# A fitted model's guesses for possibly hypothetical materials (not first-principles results)

[ML-r2SCAN meta-GGA] Bi3Ta/a-ZrO2 (remark: a learned potential made the glass; this method failed a lab check): effective work function = 4.4 eV
[ML-r2SCAN meta-GGA] Zn3Cd/a-HfO2 (remark: a learned potential made the glass; this method failed a lab check): effective work function = 3.8 eV
[ML-r2SCAN meta-GGA] crystalline NbAlC2 on amorphous HfO2 (remark: a learned potential made the glass; this method failed a lab check): effective work function = 3.7 eV
[ML-r2SCAN meta-GGA] TaV/a-HfO2 (remark: a learned potential made the glass; this method failed a lab check): effective work function = 3.8 eV